These calculated values have been blurred a little, so none is exact.

Entry for Cu as an interstitial at the interface of In0.5Al0.5As on In0.5Ga0.5As(001) (0.72×10¹⁴ per cm²): approximate r²SCAN segregation energy (from the interior of In0.5Ga0.5As) = -0.05 eV.
Evaluating the hole barrier from the first layer into the second for the In0.375Ga0.625Sb–In0.4375Al0.5625Sb heterointerface grown on In0.125Al0.875Sb(110) with approximate HSE06 + SOC gives 0.21 eV.
For reference, the approximate r2SCAN+rVV10 with HSE06 band edges electron barrier from the lower sheet into the upper for a BiTeI/Mo0.75W0.25S2 heterobilayer is -1.07 eV.
We consider Ca migration by the interstitial mechanism in Ge (Fd-3m, diamond-cubic, charge +2), for which the approximate HSE06 migration barrier (in all three dimensions) is about 1.67 eV.
System: monolayer arsenene on Pd(110) (remark: the sheet didn't stay whole); functional: approximate r2SCAN+rVV10; unrelaxed work of separation: 3.5 J/m².
What does approximate r2SCAN (Ansatz, on a learned potential's structure, mesh ang: 32, spin orbit: True) give for the segregation energy per defect of the second structural variant of the Σ9(114) W boundary with Cl segregated to the spacious substitutional site? -2.33 eV.
For a system consisting of the complex formed by substitutional S on the O site and substitutional Sn on the Hf site in m-hafnia (remark: the host may rearrange around S_O–Sn_Hf(+6); S_O–Sn_Hf(+6) may not be converged; a level of S_O–Sn_Hf may be missing), the approximate r²SCAN transition level above valence band (+6/+4) is about -0.08 eV.
For a system consisting of the Ia-3 Dy2O3(110)/Fm-3m PbSe(110) heterojunction (remark: 4f levels left out), the approximate r2SCAN+rVV10 with HSE06 band edges conduction offset (film less substrate) is 3.1 eV.
Estimated shift of the electron barrier for sample 6 of the Si/amorphous Ti0.50Si0.50 junction with Si replaced by As at site 1 of the film (neighbour shell of 2 Ti and 4 Si) (approximate r2SCAN (Ansatz, on VASP's structure, cutoff ev: 600)): about -0.12 eV.
Question: For La migration by the vacancy mechanism in YOF (R-3m, rhombohedral, on Y's site, paired with a vacancy of Y, charge -3), what is the migration barrier (within the (0 0 1) plane) in approximate r²SCAN? Answer: 3.21 eV.
